Estimates, from a fitted model

For each compound: ML-estimated lattice constant c [Å]; ML-estimated enthalpy of formation from the elements [eV/atom]; ML-estimated total thermal conductivity [W/(m K)]; ML-estimated melting point [K]
LiEr₂Si₂ [P4/mbm, No. 127]: 4.421 -0.70 7.6 1778
BaTi₀.₂₇Mn₀.₇₃O₃ [R3̄m, No. 166]: 21.44 -2.80 1.7 1825
CrH₃CN₃ [P6₃/m, No. 176]: 8.06 -0.18 3.3 793
Er₂Mg₈Ir [P4/mmm, No. 123]: 7.92 -0.22 23 1114
HfCo₆Ge₆ [P6/mmm, No. 191]: 6.93 -0.32 17 1470
GdNiMg [P6̄2m, No. 189]: 3.996 -0.28 14 1097
RbCa₉CoP₇O₂₈ [R3c, No. 161]: 14.21 -3.07 2.1 1590
Na₂PbCl₄ [P4/mmm, No. 123]: 12.29 -1.68 0.70 714
PrSc₂ClO₄ [P4/mmm, No. 123]: 11.89 -3.67 3.5 2085
Ti1.9V0.1O3 [R-3c]: 14.98 -3.14 4.5 2064
Tm₄Ge₂Se₃O₇ [I4₁/amd, No. 141]: 9.19 -2.76 2.5 1766
SrMg₂P₂ [P3̄m1, No. 164]: 6.91 -1.13 6.8 1827
BaMn₂InO₅ [P4/nmm, No. 129]: 8.43 -2.25 3.1 1766
TmCuSi4Ni8 [I4/mcm]: 7.59 -0.56 13 1557
Tm₂Ti₃Co₄ [P4₁2₁2, No. 92]: 9.60 -0.32 13 1377
Li9AsMo6O24 [R-3c]: 12.02 -2.17 2.1 1036
Ca2Cr2O9 [P31]: 6.77 -2.34 4.4 1351
Cs₂LiGaCl₀.₀₂F₅.₉₈ [P3̄m1, No. 164]: 8.85 -3.12 1.2 934
Sc₂Ge₅Ru₃ [P4/mnc, No. 128]: 5.21 -0.65 3.6 1648
Ca₂NCl [R3̄m, No. 166]: 23.38 -1.81 4.8 1775
CsHoSe2 [R-3m]: 24.90 -1.99 1.7 1735
ReH₄PO₄ [I4₁/a, No. 88]: 7.45 -1.30 2.2 591
Ti₂Ir [I4/mmm, No. 139]: 7.99 -0.66 20 2083
Ba₂CuMoO₆ [I4/m, No. 87]: 8.03 -2.43 2.3 1815
N₃Au₂ [I4/mmm, No. 139]: 8.64 0.69 5.8 621
Ba₂CaV₂O₈ [R3̄m, No. 166]: 18.62 -3.08 2.0 1869
ScCdInO₄ [R3̄m, No. 166]: 25.06 -2.48 7.7 2077
Li₅Ba₂O₆ [P3̄1m, No. 162]: 7.46 -2.11 2.3 1329
Mn₆Si₆Zr [P6/mmm, No. 191]: 7.43 -0.46 6.0 1742
Ba₀.₄Ca₀.₆Mn₂Sb₂ [I4/mmm, No. 139]: 14.37 -0.57 2.0 1437
Sc₂AlSi₂Ir₅ [P4/mbm, No. 127]: 3.657 -1.04 17 2159
2H-NaTaS₂: 14.47 -1.36 6.5 1758